Estimated by a model fitted to DFT

Calculations on interstitial Fe neighboring substitutional N in C (Fd-3m) with ML-predicted HSE06 hybrid DFT (remark: shallow levels aren't counted) yield a transition level ε(+/0) measured from the VBM of 3.21 eV.
With surrogate HSE06 hybrid DFT, we obtain for a substitutional W impurity at the Ga site neighboring a substitutional B impurity at the Ga site in zincblende GaAs a binding energy Eb (positive if bound) for Fermi level at the conduction band minimum of 0.02 eV.
Calculations on a substitutional Y impurity at the Zr site neighboring a substitutional Ag impurity at the Zr site in hafnium zirconium oxide (HfZrO4) (Pc) (alloy in an ordered configuration) with ML-HSE06 hybrid DFT yield a binding energy Eb (positive if bound) for Ag_{Zr}²⁻ + Y_{Zr}⁻ → (Ag_{Zr}-Y_{Zr})³⁻ of -0.16 eV.
Calculations on a substitutional In impurity at the Hf site neighboring a substitutional Be impurity at the Hf site in ferroelectric orthorhombic HfO2 with ML-estimated HSE06 hybrid DFT (remark: shallow levels aren't counted) yield a transition level ε(+/0) measured from the VBM of 0.77 eV.
With ML-estimated HSE06 hybrid DFT, we obtain for interstitial Mn neighboring a substitutional As impurity at the Zr site in monoclinic ZrO2 (P21/c) a binding energy Eb (positive if bound) for neutral defects of 2.08 eV.
Calculations on a substitutional Hf impurity at the Ga site neighboring a substitutional Ca impurity at the Ga site in wurtzite GaN (P63mc) with estimated HSE06 hybrid DFT (remark: shallow levels aren't counted) yield a transition level ε(+/0) measured down from the CBM of 3.05 eV.
Calculations on substitutional Zn neighboring substitutional Sb in Si-I with ML-HSE06 hybrid DFT yield a binding energy Eb (positive if bound) for Sb_{Si}⁺ + Zn_{Si}⁻ → (Sb_{Si}-Zn_{Si})⁰ of 0.87 eV.
With ML-predicted r2SCAN meta-GGA, we obtain for the Pd–vacancy pair moving on the Ta sublattice in rocksalt TaC (Fm-3m) a migration barrier of 4.22 eV.
With ML-HSE06 hybrid DFT, we obtain for La on Zn's site next to interstitial vanadium (V, which isn't a vacancy) in ZnTe (F-43m) a binding energy Eb (positive if bound) for La_{Zn}⁺ + vanadium_{i}⁺ → (La_{Zn}-vanadium_{i})²⁺ of -0.06 eV.
With estimated HSE06 hybrid DFT, we obtain for a substitutional Zn impurity at the Si site neighboring a substitutional Ge impurity at the Si site in β-Si3N4 a binding energy Eb (positive if bound) for Ge_{Si}⁰ + Zn_{Si}²⁻ → (Ge_{Si}-Zn_{Si})²⁻ of -0.05 eV.
Calculations on a missing Sr atom neighboring a substitutional Cl impurity at the O site in antiferrodistortive SrTiO3 with ML-HSE06 hybrid DFT yield a binding energy Eb (positive if bound) for Fermi level at the conduction band minimum of 0.42 eV.
With surrogate HSE06 hybrid DFT, we obtain for Cl on O's site next to Nb on In's site in bixbyite In2O3 (Ia-3) a binding energy Eb (positive if bound) for neutral defects of -0.9 eV.
Calculations on Ru_{i} diffusion in zincblende GaSb (F-43m) (1+ charge state) with estimated HSE06 hybrid DFT yield a migration barrier of 0.74 eV.
Calculations on the Cl–vacancy pair moving on the O sublattice in garnet Y3Al5O12 (Ia-3d) (1+ charge state) with ML-r2SCAN meta-GGA yield a migration barrier of 3.36 eV.
With ML-estimated HSE06 hybrid DFT, we obtain for interstitial Cr neighboring a substitutional N impurity at the As site in zincblende BAs (remark: shallow levels aren't counted) a transition level ε(0/-) measured from the VBM of 1.62 eV.
With ML-HSE06 hybrid DFT, we obtain for Ag on Al's site next to Si on Al's site in alpha-Al2O3 (R-3c) a binding energy Eb (positive if bound) for neutral defects of 7.14 eV.
With ML-estimated HSE06 hybrid DFT, we obtain for a substitutional Mg impurity at the Ce site neighboring a substitutional Hf impurity at the Ce site in ceria (CeO2) (remark: shallow levels aren't counted) a transition level ε(0/2-) measured from the VBM of 1.19 eV.
With surrogate HSE06 hybrid DFT, we obtain for a substitutional Zn impurity at the Ga site neighboring a substitutional Ta impurity at the Ga site in zincblende GaP (F-43m) (remark: shallow levels aren't counted) a transition level ε(0/-) measured from the VBM of 1.65 eV.
With surrogate HSE06 hybrid DFT, we obtain for a substitutional Si impurity at the Ga site neighboring a substitutional F impurity at the As site in CuAu-I ordered InGaAs2 (alloy in an ordered configuration) (remark: shallow levels aren't counted) a transition level ε(+/-) measured down from the CBM of 0.12 eV.
With estimated HSE06 hybrid DFT, we obtain for a substitutional Sn impurity at the Al site neighboring a substitutional Ca impurity at the Al site in wurtzite AlN (remark: shallow levels aren't counted) a transition level ε(0/2-) measured down from the CBM of 0.7 eV.
With ML-predicted HSE06 hybrid DFT, we obtain for interstitial Li neighboring substitutional Sb in diamond-cubic Ge (remark: shallow levels aren't counted) a transition level ε(2+/0) measured from the VBM of 0.64 eV.
With ML-estimated HSE06 hybrid DFT, we obtain for Mo on Ga's site next to Zn on Ga's site in β-Ga2O3 (C2/m) a binding energy Eb (positive if bound) for neutral defects of 2.68 eV.
Calculations on the F–vacancy pair moving on the O sublattice in bixbyite Sc2O3 (Ia-3) (1+ charge state) with surrogate r2SCAN meta-GGA yield a migration barrier of 2.67 eV.
With ML-HSE06 hybrid DFT, we obtain for a substitutional P impurity at the Si site neighboring a substitutional Mn impurity at the C site in 4H-SiC a binding energy Eb (positive if bound) for Mn_{C}⁺ + P_{Si}⁺ → (Mn_{C}-P_{Si})²⁺ of 0.24 eV.
Calculations on the Ge–vacancy pair moving on the Be sublattice in wurtzite BeO (P63mc) (2- charge state) with ML-r2SCAN meta-GGA yield a migration barrier of 2.25 eV.
With surrogate HSE06 hybrid DFT, we obtain for Fe migration by the interstitial mechanism in SnO2 (P42/mnm) (rutile, charge +2) a migration barrier of 0.59 eV.
With ML-estimated HSE06 hybrid DFT, we obtain for a substitutional Lu impurity at the Ga site neighboring a substitutional Cd impurity at the Ga site in indium gallium zinc oxide (InGaZnO4) (P2/m) (alloy in an ordered configuration) a binding energy Eb (positive if bound) for Cd_{Ga}⁻ + Lu_{Ga}⁰ → (Cd_{Ga}-Lu_{Ga})⁻ of 0.07 eV.
Calculations on a substitutional Mg impurity at the Al site neighboring a substitutional Li impurity at the Al site in rhombohedral LaAlO3 (R-3c) with ML-HSE06 hybrid DFT yield a binding energy Eb (positive if bound) for Li_{Al}²⁻ + Mg_{Al}⁻ → (Li_{Al}-Mg_{Al})³⁻ of -0.32 eV.
Calculations on the As–vacancy pair moving on the O sublattice in zircon-type ZrSiO4 (I41/amd) (1- charge state) with surrogate r2SCAN meta-GGA yield a migration barrier of 3.82 eV.
With ML-HSE06 hybrid DFT, we obtain for interstitial Cu neighboring a substitutional Fe impurity at the Y site in cubic Y2O3 (Ia-3) a binding energy Eb (positive if bound) for Fe_{Y}⁰ + Cu_{i}⁺ → (Fe_{Y}-Cu_{i})⁺ of 0.71 eV.
Calculations on a substitutional Se impurity at the F site neighboring a substitutional Na impurity at the Ca site in fluorite CaF2 with ML-HSE06 hybrid DFT yield a binding energy Eb (positive if bound) for Na_{Ca}⁻ + Se_{F}²⁺ → (Na_{Ca}-Se_{F})⁺ of 1.74 eV.
With estimated HSE06 hybrid DFT, we obtain for a substitutional Ga impurity at the Al site neighboring a substitutional C impurity at the As site in cubic AlAs a binding energy Eb (positive if bound) for Fermi level at the conduction band minimum of -0.02 eV.